# Values estimated by a neural network for materials that may not exist (not first-principles results)

F-43m BeTe(110) on Pnma CsPbBr3(010) by ML-r2SCAN+rVV10 with HSE06 band edges → valence band discontinuity ΔEv (positive if higher in the film) 0.73 eV
CaTiO3 (010) deposited on CuBS2 (101), lattice match 3 by ML-r2SCAN+rVV10 with HSE06 band edges → valence band discontinuity ΔEv (positive if higher in the film) -2.20 eV
GaP (110) deposited on SrAu2O4 (100) by ML-r2SCAN+rVV10 with HSE06 band edges → valence band discontinuity ΔEv (positive if higher in the film) 1.32 eV
BaHfN2 (001) deposited on CdSnP2 (101) by ML-r2SCAN+rVV10 with HSE06 band edges → valence band discontinuity ΔEv (positive if higher in the film) 0.12 eV
trigonal La2O3 (0001) deposited on CsHgF3 (100) by ML-r2SCAN+rVV10 with HSE06 band edges → valence band discontinuity ΔEv (positive if higher in the film) 0.98 eV
P21/m V2O5(001) on Fm-3m ZrO2(111), fit 2 by ML-r2SCAN+rVV10 with HSE06 band edges → valence band discontinuity ΔEv (positive if higher in the film) -1.84 eV
KMgF3 (100) deposited on MgAs4 (100) by ML-r2SCAN+rVV10 with HSE06 band edges → valence band discontinuity ΔEv (positive if higher in the film) -5.46 eV
MgBr2 (0001) deposited on GeS (100) by ML-r2SCAN+rVV10 with HSE06 band edges → valence band discontinuity ΔEv (positive if higher in the film) -2.83 eV
CaCN2 (01-12) deposited on trigonal SiO2 (10-10), lattice match 2 by ML-r2SCAN+rVV10 with HSE06 band edges → valence band discontinuity ΔEv (positive if higher in the film) 2.66 eV
P63/m AcBr3(11-20) on F-43m InAs(110) by ML-r2SCAN+rVV10 with HSE06 band edges → valence band discontinuity ΔEv (positive if higher in the film) -2.64 eV
I4122 CdAs2(100) on R-3m SrNiF6(10-10) by ML-r2SCAN+rVV10 with HSE06 band edges → valence band discontinuity ΔEv (positive if higher in the film) 3.20 eV
Rb2O (111) deposited on InP (110), lattice match 2 by ML-r2SCAN+rVV10 with HSE06 band edges → valence band discontinuity ΔEv (positive if higher in the film) 0.91 eV